Surrogate-model predictions

formula  method  remark  work of separation W_sep [J/m2]
LaPt2(111) deposited on ZrSe3(001)  ML-r2SCAN+rVV10  this method failed a lab check: work of separation  1.7
hexagonal NbN(10-10) deposited on Cu3TaTe4(110)  ML-r2SCAN+rVV10  this method failed a lab check: work of separation  0.6
YbPd(110) deposited on fcc Co(111)  ML-r2SCAN+rVV10  -  2.5
NiMnSb(100) deposited on NbO(100)  ML-r2SCAN+rVV10  -  4
Fm-3m Rh(111) on I-42d ZnCN2(110)  ML-r2SCAN+rVV10  this method failed a lab check: work of separation  1.1
Ni3Sn4(100) deposited on Ni3S2(10-11)  ML-r2SCAN+rVV10  -  2.1
Cu(100) deposited on Mg2Sn(111)  ML-r2SCAN+rVV10  this method failed a lab check: work of separation  1.6
Pnna SnWO4(010) on P63/mmc MoSe2(0001)  ML-r2SCAN+rVV10  -  0.2
Cu3Au(110) deposited on cubic C(110)  ML-r2SCAN+rVV10  this method failed a lab check: work of separation  3.4
P42/mnm MnF2(101) on P-3m1 SrMg2Bi2(10-11)  ML-r2SCAN+rVV10  -  0.8
Y4C5(010) deposited on Sr2Ru3O10(100)  ML-r2SCAN+rVV10  -  3.9
Fe(100) deposited on Gd3BiO3(100)  ML-r2SCAN+rVV10  this method failed a lab check: work of separation  2.3